Calculated results with some random noise added

approximate HSE06 gives C at a site normally held by O as a nearest neighbour of C occupying one O site in β-Ga2O3 (C2/m) (remark: C_O–C_O(+6) may not be converged; C_O–C_O(+4) may not be converged; the host may rearrange around C_O–C_O(+4); the host may rearrange around C_O–C_O(+6)) an energy of the +6/+4 transition above the valence band top of 1.19 eV.

approximate HSE06 gives Al vacancy in α-Al2O3 (remark: v_Al can rearrange into a lower defect) a transition level above valence band (-2/-3) of 1 eV.

approximate HSE06 predicts that calcium replacing a hafnium atom paired with a tungsten atom occupying a hafnium site in monoclinic HfO2 has a 0/-1 level, VBM-referenced of 3.73 eV.